At the ML-r²SCAN+rVV10 level, Ca2B2S5 (No. 1) shows a predicted least direct gap slope with log volume of 2.32 eV.
According to ML-r2SCAN, Mg3MoSe6S14 (P-43m) has a predicted least direct gap slope with log volume of 0.57 eV.
At the ML-r2SCAN level, Ca2TiO4 (No. 55) shows a predicted least direct gap slope with log volume of -1.03 eV.
At the ML-r²SCAN+rVV10 level, HoOI (Pmmn) (remark: 4f levels left out) shows a predicted least direct gap slope with log volume of 0.57 eV.
According to ML-r²SCAN+rVV10, zirconium(IV) iodide (No. 13) has a predicted least direct gap slope with log volume of 1.99 eV.
According to ML-r²SCAN+rVV10, Ca6S5 (No. 12) has a predicted least direct gap slope with log volume of 1.27 eV.
According to ML-r²SCAN+rVV10, K8La9P5S19 (Immm) has a predicted least direct gap slope with log volume of 1.28 eV.
At the ML-r²SCAN+rVV10 level, B12H14Sn4 (No. 2) shows a predicted least direct gap slope with log volume of 1.32 eV.